Within ML-r2SCAN, orthorhombic CoV2La3 (space group Cmmm) is found to have a negative of the ratio of the real to the imaginary part of the permittivity at 633 nm of 0.11.
cubic Co6CrTa (space group Fm-3m) was studied in ML-r2SCAN, where its negative of the ratio of the real to the imaginary part of the permittivity at 633 nm equals 0.05.
monoclinic Au4Rh6Ir3Ga6Sc (space group C2) was studied in ML-r2SCAN, where its negative of the ratio of the real to the imaginary part of the permittivity at 633 nm equals 0.08.
Within ML-r2SCAN, tetragonal ZnPd2Bi3 (space group P4mm) is found to have a negative of the ratio of the real to the imaginary part of the permittivity at 633 nm of 0.56.